About these data: all values are estimated by a machine-learned model of the named method and are neither calculated nor measured. Some random noise has been added.

For the O_i defect in the interfacial region of a-Y$_{2}$O$_{3}$/Si(100) (remark: an idealized interface; a learned potential made the glass), we find the ML-estimated r2SCAN meta-GGA interfacial segregation energy to be -1.5 eV.
We consider the Mo/Si(111) interface with the Cl_i defect (remark: an idealized interface), for which the ML-estimated r2SCAN meta-GGA segregation energy (negative when the best interface site is more stable than a site inside the semiconductor) is -1.4 eV.
If you need the energy of segregation (dopant at the optimal interface site minus dopant in the semiconductor) for magnesium on a host lattice site at the interface between CaGe and Si(110) (remark: an idealized interface), ML-estimated r2SCAN meta-GGA gives -2.8 eV.
If you need the interfacial dopant segregation energy for zirconium at an interstitial site at the Mo (bcc)/Si(111) interface (remark: an idealized interface), ML-estimated r2SCAN meta-GGA gives about -2.93 eV.
For a single nitrogen atom replacing Si at the interface between Cd and SiGe(110) (remark: an idealized interface), the interface segregation energy expected from ML-estimated r2SCAN meta-GGA is -1.8 eV.
We consider substitutional selenium on the Ge site at the junction of VSi$_{2}$ (CrSi2 type) and Ge(100) (remark: an idealized interface), for which the ML-estimated r2SCAN meta-GGA interface segregation energy (lowest-energy interface site minus semiconductor bulk site) is -2.5 eV.
